Predictions of a model fitted to DFT for possibly hypothetical materials (not calculations)

[ML-r²SCAN+rVV10] C14H13AgF6N5Se in P21/c: G = 6 GPa
[ML-r²SCAN+rVV10 with HSE06 band edges] R-3m Ba2NF(10-14) covered by I41/a ZrGeO4(001): valence band offset Ev(ZrGeO4) − Ev(Ba2NF) = -3.6 eV
[ML-r²SCAN+rVV10] Fe2Co5Mo3As10 in C2/m: Drude plasma energy ħΩ_p = 1.9 eV
[ML-DFT (r2SCAN)] Ca2Cu6As3 in P-62m: Drude plasma energy ħΩ_p = 2.9 eV
[an ML model of a learned potential] a-GeSbTeSe (atomic ratio Ge:Sb:Te:Se = 19:27:23:31): mass per unit volume = 5.3 g/cm³
[ML-DFT (r2SCAN)] TiAuCu6 in P4/mmm: bulk modulus B0 = 159 GPa
[ML-DFT (r2SCAN)] Ce2ZrTi6Sb8 in Pnnm: Drude plasma energy ħΩ_p = 2.0 eV
[ML-r²SCAN+D3] a-GeSbTe (atomic ratio Ge:Sb:Te = 7:5:88) (remark: a learned potential made the glass): form. energy = 0.1 eV atom⁻¹
[ML-DFT (r2SCAN)] Ca2MgZn3P4 in C2/m, (100)-oriented surface: specific surface energy = 0.7 J/m2
[ML-r²SCAN+rVV10 with HSE06 band edges] P4/mmm CoPt(100) on Pnma Sb2S3(100) (remark: this method failed a lab check): electron injection barrier = 0.9 eV
[ML-r²SCAN+rVV10] Imma Ca3GeO(121) grown on I41/a BaWO4(001), lattice match 4 (remark: this method failed a lab check): work of separation = 0.9 J/m2
[ML-DFT (r2SCAN)] Mn12Sn3GeP4Pt4 in R-3m: formation energy = -0.4 eV atom⁻¹
[ML-HSE06+SOC] SiGe (Ge fraction 0.71875)/InGaAs (In fraction 0.3125) interface grown on GaAs(110) (remark: this method failed a lab check): conduction band offset Ec(In0.3125Ga0.6875As) − Ec(Si0.28125Ge0.71875) = -0.2 eV
[ML-r²SCAN+U] Tl2MnV2O7 in Cm: formation energy = -2.0 eV atom⁻¹
[ML-r²SCAN on a learned potential's paths] Zr2InN in P63/mmc, N migration by the interstitial mechanism, path: the easiest: activation energy for migration = 1.2 eV
[ML-r²SCAN+rVV10] a-Ta–Ga–Ti–O (13.9 at.% Ta, 12.9 at.% Ga, 6.3 at.% Ti and 66.8 at.% O) (remark: a learned potential made the glass): density (d) = 6.1 g/cm³
[ML-r²SCAN+rVV10 with HSE06 band edges] I-42d CdSnAs2(110) covered by R-3m BaGeF6(11-20): valence band offset Ev(BaGeF6) − Ev(CdSnAs2) = -5.8 eV
[ML-DFT (r2SCAN)] Ti3Ir gate electrode on HfO2 (remark: a learned potential made the glass; this method failed a lab check): Φm,eff = 3.6 eV
[ML-r²SCAN+rVV10] a-WSbSeS (atomic ratio W:Sb:Se:S = 14:52:25:9) (remark: a learned potential made the glass): density (d) = 6.2 g/cm³
[ML-DFT (r2SCAN)] SmMg4In4Ga4Sn4 in P-1, (001)-oriented surface: vacuum work function = 4.1 eV
[ML-r²SCAN+rVV10] a-Si–Ge–Zr–O (20.3 at.% Si, 8 at.% Ge, 5 at.% Zr and 66.7 at.% O) (remark: a learned potential made the glass): density (d) = 2.9 g/cm³
[ML-r²SCAN+rVV10] BL CoCl2 (remark: this method failed a lab check): work of separation = 0.21 J/m2
[ML-DFT (r2SCAN)] Tc9Al8Ge10 in I4mm, (114)-oriented surface: vacuum work function = 4.5 eV
[ML-DFT (r2SCAN)] CaPSbO6 in P-31c: predicted bandgap energy = 4.5 eV
[ML-DFT (r2SCAN)] SmGa2Pb in P63/mmc, (10-11)-oriented surface: vacuum work function = 3.9 eV
[ML-DFT (r2SCAN)] Ca3In(GdO3)3 in R-3: predicted bandgap energy = 3.8 eV
[ML-DFT (r2SCAN)] Ga8Hg8Sb8TeS7 in P-1: high-frequency dielectric constant ε∞ (r2SCAN) = 13
[ML-r²SCAN with HSE06 band edges] Al4TiO8 in C2/m, Ca substitutional on Ti (Ca_Ti) (remark: further charges may be stable): (0/−1) level relative to the valence band maximum = 1.2 eV
[ML-DFT-PBEsol] ScAl in I41/a, (101)-oriented surface: vacuum work function = 3.7 eV
[ML-DFT (r2SCAN)] In dissolved in Cu at 850 K: grain boundary segregation free energy = -0.5 eV
[ML-r²SCAN+rVV10 with HSE06 band edges] Fd-3m YPt2(110) on Pn-3m SiC2N4(100) (remark: this method failed a lab check): electron injection barrier = 2.6 eV
[ML-RPBE] Pt3IrBi5 in P31m, (0001)-oriented surface: DFT (RPBE) adsorption energy for O* = 1.5 eV